amorphous Zn44Ge30W26 oxide / ML-r2SCAN with HSE06's shift (remark: a learned potential made the glass; this method failed a lab check) / estimated Tauc gap: 4.2 eV